Neural-network predictions for known or invented materials (not first-principles results):

* MgAs2O5 [P-1, #2]: ML-DFT (r2SCAN) static k value 8